Au2PtBi4 (Fdd2)
functional: ML-r2SCAN meta-GGA
plasma frequency: 4.06 eV

RaLaBi₂S₆ (P2₁/c, #14)
functional: ML-r2SCAN+rVV10
mean electron mass: 0.54 electron masses

Ba₂Te₃ (P1̄, #2)
functional: ML-r2SCAN meta-GGA
electronic permittivity by r2SCAN: 7.33

Ba₂Rh₃IrGe₄ (P4̄m2, #115)
functional: ML-r2SCAN meta-GGA
estimated band gap: 0.00 eV

amorphous Sr49Si37La14 oxynitride with 5% N
functional: ML-r2SCAN meta-GGA
remark: a learned potential made the glass
estimated gap with tail states: 3.58 eV

La(001) on top of MgGa₂O₄(001) (spinel structure)
functional: ML-r2SCAN+rVV10 with HSE06 band edges
electron barrier: 0.40 eV

K₄NiPtC₄ (213̄0) surface (P3̄m1, #164), from the bulk band edges
functional: ML-r2SCAN meta-GGA
ionization potential: 2.48 eV

melt-quenched amorphous 35B₂O₃·27.6Nb₂O₅·37.4MgO
functional: ML-r2SCAN+rVV10
remark: a learned potential made the glass
density: 3.46 g/cm³

NdTbGaCoO₆ (P2₁, #4)
functional: ML-HSE06 hybrid DFT
static permittivity: 17.4

Nb₃B₄(001) (Immm) on a Sc₂S₃(001) (Fddd) substrate
functional: ML-r2SCAN+rVV10 with HSE06 band edges
remark: this method failed a lab check
electron barrier: 0.20 eV

Rb₂NaHoF₆ (I4/m, #87)
functional: ML-r2SCAN meta-GGA
mean electron mass: 0.52 electron masses

B₂Si₂O₇ on ML MoSe₂
functional: ML-r2SCAN with hybrid band edges
remark: a learned potential made the glass; this method failed a lab check
electron barrier: 3.07 eV

La₉In₅S₂₁ (022̄1) surface (R3, #146), from the bulk band edges
functional: ML-r2SCAN+rVV10
ionization potential: 5.85 eV

C₁₄H₁₁KO₄ (100) surface (C2/c, #15), from the bulk band edges
functional: ML-r2SCAN+rVV10
ionization potential: 4.95 eV

IrTe₂/ML Bi₂Se₃
functional: ML-r2SCAN+rVV10 with HSE06 band edges
remark: this method failed a lab check
electron barrier: -0.40 eV

Ag₂BeSiSe₄ (I4̄2m, #121)
functional: ML-r2SCAN+rVV10, without spin-orbit coupling, averaged at 300 K, over all directions
mean hole mass: 0.78 mₑ

melt-quenched amorphous 60Al₂O₃·33.6SiO₂·6.4ZrO₂
functional: ML-r2SCAN meta-GGA
remark: a learned potential made the glass
static dielectric constant: 7.9

Sr₃Gd₂O₆ (103) surface (I4/mmm, #139), from the bulk band edges
functional: ML-r2SCAN meta-GGA
ionization potential: 3.34 eV

Ra₄GePtO₇ (I4/mcm, #140)
functional: ML-r2SCAN0
static permittivity: 16.3

Li₃InTe₃ (Cmc2₁, #36)
functional: ML-r2SCAN+rVV10
hole mass: 0.93 m_e

BaLuAlTe₄ (P2₁/m, #11)
functional: ML-r2SCAN+rVV10
energy of formation: -1.33 eV per atom

LuAlInGaO₆ (P1̄, #2)
functional: ML-r2SCAN meta-GGA
shear modulus: 88 GPa

Ga(010) on top of ZrSiO₄(100) (zircon structure)
functional: ML-r2SCAN+rVV10
remark: this method failed a lab check
work of separation: 0.75 J/m²

In₉Te₈Se₄Br₃ (P4̄, #81), temperature: 300
functional: ML-r2SCAN+D4
mean lattice thermal conductivity with one isotope of each element at 300 K by the Boltzmann equation in r2SCAN: 0.78 W/(m K)

La₂Cu₂O₅ (Pbam, #55), evaluated at temperature T = 300 K
functional: ML-r2SCAN meta-GGA
isotopically pure lattice thermal conductivity: 2.64 W/(m K)

Sc₃Si₅/GaAs(110) Schottky junction
functional: ML-r2SCAN with HSE06 band edges
remark: this method failed a lab check
electron barrier: 0.47 eV

a-SiO₂/a-HfO₂ (oxide layer: 75% Ca + 25% Hg)
functional: ML-r2SCAN meta-GGA
remark: a learned potential made the glass; this method failed a lab check; the HfO2 is largely crystalline
threshold shift: -1.011 V

ordered Sr₀.₂Ca₀.₈O (C2/m, #12), La substitutional on Ca
functional: ML-r2SCAN with HSE06 band edges
remark: further charges may be stable
transition level above valence band (+1/0): 5.17 eV

HfSnO₄ (Cmmm, #65)
functional: ML-r2SCAN meta-GGA
estimated band gap: 3.03 eV

RbGaP₂Se₆ (001) surface (Pbca, #61)
functional: an ML model of the study of adsorption in HSE06 (starting from r2SCAN's structures)
adsorption energy of F by HSE06: 1.02 eV

Zr₅Si₃/O-terminated diamond(001) Schottky junction
functional: ML-r2SCAN with HSE06 band edges
remark: this method failed a lab check
electron barrier: 3.17 eV

KZn₂AlS₄ (I4̄2m, #121), Zn vacancy
functional: ML-HSE06 hybrid DFT
remark: further charges may be stable
transition level above valence band (0/-1): 1.06 eV